ML-r2SCAN+rVV10 gives zinc diselenide (100) [Pa-3] on top of indium monoselenide (0001) [R3m] (remark: this method failed a lab check) an ideal work of separation (W_sep) of 0.26 J/m^2.

ML-r2SCAN+rVV10 gives I4/mmm MoSi2(110) on P63/mmc CrSb(10-10) (remark: this method failed a lab check) an ideal work of separation (W_sep) of 1.96 J/m^2.

ML-r2SCAN+rVV10 predicts that aluminum carbide (0001) [R-3m] on top of BaSiP2(010) [Cmce] (remark: this method failed a lab check) has an ideal work of separation (W_sep) of 0.43 J/m^2.

ML-r2SCAN+rVV10 predicts that sodium chloride (100) [Fm-3m] on top of dicalcium germanide (100) [Pnma], lattice match 2 (remark: this method failed a lab check) has an ideal work of separation (W_sep) of 0.41 J/m^2.

ML-r2SCAN+rVV10 gives P-3m1 Sc2C(01-11) on P21/m ZrSe3(001) (remark: this method failed a lab check) an ideal work of separation (W_sep) of 2.17 J/m^2.

ML-r2SCAN+rVV10 gives ruthenium dioxide (110) [P42/mnm] on top of silicon disulfide (010) [Ibam] (remark: this method failed a lab check) an ideal work of separation (W_sep) of 0.32 J/m^2.

ML-r2SCAN+rVV10 gives platinum(111) [Fm-3m] on top of tantalum(V) nitride (110) [Cmcm] (remark: this method failed a lab check) an ideal work of separation (W_sep) of 2.18 J/m^2.

ML-r2SCAN+rVV10 predicts that MgSe2(100) [Pa-3] on top of scandium oxide (100) [Ia-3] (remark: this method failed a lab check) has an ideal work of separation (W_sep) of 1.14 J/m^2.

ML-r2SCAN+rVV10 gives CaAg(111) [Cmcm] on top of zinc selenide (110) [F-43m] (remark: this method failed a lab check) an ideal work of separation (W_sep) of 1.25 J/m^2.

ML-r2SCAN+rVV10 gives antimony trisulfide (100) [Pnma] on top of cesium lead fluoride (110) [Pm-3m] (remark: this method failed a lab check) an ideal work of separation (W_sep) of 0.25 J/m^2.

ML-r2SCAN+rVV10 predicts that Pm-3m ScAl3(111) on Fm-3m Ag(111) (remark: this method failed a lab check) has an ideal work of separation (W_sep) of 2.30 J/m^2.

ML-r2SCAN+rVV10 gives silica(01-11) [P3221] on top of copper aluminum ditelluride (110) [I-42d], lattice match 2 (remark: this method failed a lab check) an ideal work of separation (W_sep) of 1.13 J/m^2.

ML-r2SCAN+rVV10 gives I4/m Ti5Se4(100) on P63/mmc BN(0001) (remark: this method failed a lab check) an ideal work of separation (W_sep) of 0.21 J/m^2.

ML-r2SCAN+rVV10 predicts that SrMg(110) [Pm-3m] on top of aluminum nitride (11-20) [P63mc] (remark: this method failed a lab check) has an ideal work of separation (W_sep) of 1.39 J/m^2.

ML-r2SCAN+rVV10 predicts that Fm-3m Au(100) on Im-3m Fe(111) (remark: this method failed a lab check) has an ideal work of separation (W_sep) of 3.48 J/m^2.

ML-r2SCAN+rVV10 gives tantalum diarsenide (20-1) [C2/m] on top of GST124(0001) [R-3m] (remark: this method failed a lab check) an ideal work of separation (W_sep) of 0.45 J/m^2.

ML-r2SCAN+rVV10 predicts that cobalt(0001) [P63/mmc] on top of 4H silicon carbide (11-20) (remark: this method failed a lab check) has an ideal work of separation (W_sep) of 3.41 J/m^2.

ML-r2SCAN+rVV10 predicts that cesium oxide (0001) [R-3m] on top of PdCoO2(0001) [R-3m], lattice match 2 (remark: this method failed a lab check) has an ideal work of separation (W_sep) of 1.15 J/m^2.

ML-r2SCAN+rVV10 gives I4/mmm Ba2ZrO4(001) on Pnma MoO3(100) (remark: this method failed a lab check) an ideal work of separation (W_sep) of 0.49 J/m^2.

ML-r2SCAN+rVV10 predicts that indium antimonide (110) [F-43m] on top of KDyS2(0001) [R-3m] (remark: this method failed a lab check) has an ideal work of separation (W_sep) of 0.21 J/m^2.

ML-r2SCAN+rVV10 gives calcium hexafluoroplatinate (01-12) [R-3] on top of bismuth oxyfluoride (001) [P4/nmm], lattice match 2 (remark: this method failed a lab check) an ideal work of separation (W_sep) of 0.44 J/m^2.

ML-r2SCAN+rVV10 predicts that calcium metaniobate (010) [Pbcn] on top of magnesium scandium sulfide (110) [Fd-3m] (remark: this method failed a lab check) has an ideal work of separation (W_sep) of 0.89 J/m^2.

ML-r2SCAN+rVV10 predicts that aluminum(100) [Fm-3m] on top of strontium titanate (100) [Pm-3m], lattice match 3 (remark: this method failed a lab check) has an ideal work of separation (W_sep) of 1.59 J/m^2.

ML-r2SCAN+rVV10 predicts that barium chloride (001) [Pnma] on top of ruthenium(0001) [P63/mmc] (remark: this method failed a lab check) has an ideal work of separation (W_sep) of 0.82 J/m^2.